ML estimates for real and hypothetical materials (not calculations).

a-B21.1Si18O47.5N13.4; ML-DFT-r2SCAN (remark: a learned potential made the glass); total dielectric constant (electronic + ionic) 4.12
a-Si28.7Al8.1O50.6N12.6; ML-DFT-r2SCAN (remark: a learned potential made the glass); total dielectric constant (electronic + ionic) 5.41
a-Si-Ba-Ca-O (cation ratio Si:Ba:Ca = 84:10:6); ML-DFT-r2SCAN (remark: a learned potential made the glass); total dielectric constant (electronic + ionic) 5.57
amorphous Si56Sr44 oxynitride with 41% N; ML-DFT-r2SCAN (remark: a learned potential made the glass); total dielectric constant (electronic + ionic) 10.7
amorphous tantalum strontium hafnium barium oxide (Ta0.67Sr0.16Hf0.12Ba0.05O2.125); ML-DFT-r2SCAN (remark: a learned potential made the glass); total dielectric constant (electronic + ionic) 17.2
a-La14.2Zr11.4Al9.8Hf5.3O39.1N20.2; ML-DFT-r2SCAN (remark: a learned potential made the glass); total dielectric constant (electronic + ionic) 22.2
a-Se-Te-P-Ge (32 at.% Te, 24 at.% P and 9 at.% Ge, balance Se); ML-DFT-r2SCAN (remark: a learned potential made the glass); total dielectric constant (electronic + ionic) 15.9
amorphous Zn89Zr11 oxide; ML-DFT-r2SCAN (remark: a learned potential made the glass); total dielectric constant (electronic + ionic) 14.1
amorphous Mg53B47 oxynitride with 28% N; ML-DFT-r2SCAN (remark: a learned potential made the glass); total dielectric constant (electronic + ionic) 8.0
amorphous Zr60P18Al13Hf9 oxide; ML-DFT-r2SCAN (remark: a learned potential made the glass); total dielectric constant (electronic + ionic) 16.1
amorphous B77Fe23 oxynitride with 50% N; ML-DFT-r2SCAN (remark: a learned potential made the glass); total dielectric constant (electronic + ionic) 6.68
amorphous Si24Ge9Te67; ML-DFT-r2SCAN (remark: a learned potential made the glass); total dielectric constant (electronic + ionic) 13.2